Rough figures, taken from calculations and perturbed at random

{"compound": "α-Al2O3", "space_group": "R-3c", "system": "Ca substituting for Al next to Y substituting for Al", "method": "approximate HSE06", "binding energy with pair and constituents neutral [eV]": 0.12}
{"compound": "silicon", "system": "B on Si's site next to interstitial Cu", "method": "approximate HSE06", "binding energy of the neutral pair [eV]": 2.11}